# Learned estimates of DFT results for real and hypothetical materials

Within ML-r2SCAN, Hf1 Mn1 Pd6 (P4/mmm) is found to have a minimum unscreened plasma energy over polarizations of 3.8 eV.
Within ML-r2SCAN with spin–orbit coupling, Y3NiHfN5 (P21/c) is found to have a coefficient α of the SOC-induced valence-band spin splitting of 0.000 eV Å.
A substitutional magnesium impurity at the gallium site (Mg_{Ga}) in ordered Sc₀.₂₅Ga₀.₇₅N (Cm) (at the defect's most favorable μ limit) was studied in ML-r2SCAN with HSE06 band edges (remark: further charges may be stable), where its energy of formation for net charge 0 with the electron chemical potential at the VBM equals 1.7 eV.
Cl8 In1 Np1 Te2 (R-3) was studied in ML-r2SCAN+rVV10 shifted to the HSE06 gap, where its Abbe number (νd) equals 12.